Estimates, from a fitted model

For each compound: ML-estimated bandgap [electronvolts]; ML-estimated static dielectric constant; ML-estimated thermal conductivity [W/(m K)]
Al0.4In0.6Ga3N4 (P63mc), 2.97 10.6 16.5
Tl2SrSnS4, 2.06 23.4 0.61
LiCo3Sn2O6, 1.69 15.0 3.42
Ca3Zn5In2O11, 3.23 11.4 5.3
Cs2In2Br6 (I4/m), 2.32 10.3 0.52
Ca3WS6, 1.97 12.2 1.63
Sn0.84Ge0.16Se, 0.87 36.3 0.77
SnO0.8Se1.2, 1.45 17.5 3.99
O8Pb2TbV3, 1.11 40.2 2.25
Rb2Sb2PdS6, 1.56 13.4 0.99
Rb3N, 1.06 8.3 1.26
KAsW2S6, 1.70 13.8 1.82
Cs2NaBi(ClBr2)2, 2.80 11.0 0.302
Br6Cs2InNa (Fm-3m), 3.54 7.5 0.59
Fe0.949Y0.051Se, 0.70 16.5 3.55
PRhS, 1.38 18.4 21.3
Dy8S15P2, 2.38 15.7 1.09
Rb2LiSeBr5Cl2, 2.31 7.7 0.394
In0.71Al0.29As, 1.04 13.2 6.7
Zn0.75Cd0.25PSe3, 2.28 13.5 1.44
Sm2TiS5, 1.22 28.9 1.24
Sr0.04Ba1.96WO5 (C2/m), 3.88 21.3 1.56
ScPdSbO6, 1.99 14.5 10.2
Zn0.8Sr0.2O (P63mc), 3.40 9.8 4.55